Machine-learning estimates, not calculations

α-quartz SiO2, Hf on Si's site next to interstitial Fe by ML-estimated HSE06 (remark: shallow levels aren't counted) => +2/+1 charge-state transition energy above the VBM 1.52 eV
β-Ga2O3, complex of Si at a Ga site and a Ni_i interstitial by ML-estimated HSE06 (remark: shallow levels aren't counted) => thermodynamic charge transition level (+3/+2) from the valence band 2.18 eV
polar orthorhombic HfO2, 1NN complex of the O_i defect with the Cu_Hf substitutional defect by surrogate HSE06 => reaction energy gain for Cu_Hf(-1) + O_i(0) → Cu_Hf–O_i(-1) 1.21 eV
wurtzite AlN, In on Al's site next to a vacancy of N by surrogate HSE06 (remark: shallow levels aren't counted) => energy of the 0/-1 transition above the valence band top 4.42 eV
hexagonal La2O3, Te at a site normally held by O immediately neighbouring Nb occupying one La site by ML-predicted HSE06 => defect-pair binding energy for Nb_La(+2) + Te_O(+2) → Nb_La–Te_O(+4) 0.59 eV
C (Fd-3m), Hf migration by the vacancy mechanism, diamond-cubic, on C's site, paired with a vacancy of C, charge -2 by estimated r2SCAN => migration barrier 8.54 eV
cubic Sc2O3 (Ia-3), complex of K at a Sc site and a V_Sc vacancy by ML-estimated HSE06 (remark: shallow levels aren't counted) => -1/-2 thermodynamic level (from VBM) 2.01 eV
bixbyite Y2O3, Hf on the Y sublattice in the first coordination shell of a single Co interstitial by surrogate HSE06 (remark: shallow levels aren't counted) => +4/+3 level below the conduction band minimum 5.06 eV
CaF2 (Fm-3m), vacancy-mediated Y_Ca (V_Ca partner) in charge state -1, fluorite-type by ML-r2SCAN => migration enthalpy 2.62 eV
4H-SiC, Ga_Si-Sb_C complex by ML-HSE06 => charge-conserving binding energy for Ga_Si(-1) + Sb_C(+1) → Ga_Si–Sb_C(0) 0.56 eV
diamond-cubic Ge, Ni on Ge's site next to interstitial Li by ML-estimated HSE06 (remark: shallow levels aren't counted) => charge transition level (+1/-1) below the conduction band minimum 0.63 eV
monoclinic ZrO2, Sb-on-Zr substitution next to I substituting for O by surrogate HSE06 (remark: shallow levels aren't counted) => (+5/+4) level measured from the valence band maximum 0.03 eV
InGaZnO4 (P2/m), calcium atom occupying a gallium site next to a Li_In substitution, an ordered alloy by ML-estimated HSE06 (remark: shallow levels aren't counted) => ε(-1/-2) referenced to the valence band edge 1.23 eV
hafnon (HfSiO4), nearest-neighbour pair of Se substituting for O and a single Ga atom replacing Hf by surrogate HSE06 (remark: shallow levels aren't counted) => transition level below conduction band (-1/-3) 0.72 eV
wurtzite GaN, Ag_Ga-S_N complex by estimated HSE06 (remark: shallow levels aren't counted) => transition level above valence band (0/-1) 1.15 eV
ZnTe (F-43m), migration of interstitial Zr, zinc-blende, charge +2 by surrogate r2SCAN => long-range migration barrier 1.42 eV